Within ML-r²SCAN, Sn₄Ir₂La in No. 62 is found to have a bulk modulus of 113 GPa.

Within ML-r²SCAN, BaLa4Pt4 in Pnma is found to have a bulk modulus of 58 GPa.

AuBaTe₂ in No. 122 was studied in ML-r2SCAN+rVV10, where its bulk modulus equals 38.6 GPa.

Co₂YSi₄ in No. 166 was studied in ML-r²SCAN, where its bulk modulus equals 153 GPa.